{"compound": "lead pyrotantalate", "space_group": "Cmmm", "method": "ML-r2SCAN+rVV10", "predicted E_g (direct) [eV]": 2.49}